Estimated by a model fitted to DFT

ML-predicted HSE06 run on monoclinic HfO2 (P21/c), interstitial F next to interstitial Na (remark: shallow levels aren't counted) finished: trap level Et − Ev (0/+) = 1.06 eV
surrogate r²SCAN run on SiC (F-43m), Cl migration by the vacancy mechanism, 3C, on Si's site, paired with a vacancy of Si, charge +2 finished: migration barrier = 5.6 eV
ML-estimated HSE06 run on diamond (carbon), complex formed by a substitutional nickel impurity and a substitutional arsenic impurity finished: binding energy of the complex for (As_C-Ni_C)^{+} formed from As_C^{+} + Ni_C^{0} (energy cost of separating the pair) = 0.16 eV
estimated HSE06 run on diamond cubic elemental silicon, complex formed by the nickel interstitial and a substitutional chlorine impurity finished: binding energy of the complex for (Cl_Si-Ni_i)^{3+} formed from Cl_Si^{3+} + Ni_i^{0} (energy cost of separating the pair) = 0.09 eV
ML-estimated r²SCAN run on α-quartz silicon(IV) oxide, gallium hopping between interstitial positions, net charge 0 finished: migration barrier = 0.53 eV
ML-HSE06 run on c-boron nitride, complex formed by an yttrium substitutional on boron and a hafnium substitutional on boron finished: binding energy of the complex for (Hf_B-Y_B)^{-} formed from Hf_B^{-} + Y_B^{0} (energy cost of separating the pair) = 1 eV
surrogate HSE06 run on diamond-cubic Ge (Fd-3m), interstitial C next to interstitial N finished: binding energy of the complex for EF at the CBM (energy cost of separating the pair) = 2.42 eV
ML-estimated HSE06 run on alpha-aluminum(III) oxide, complex formed by the chlorine interstitial and a gallium substitutional on aluminum finished: binding energy of the complex for neutral defects (energy cost of separating the pair) = 0.21 eV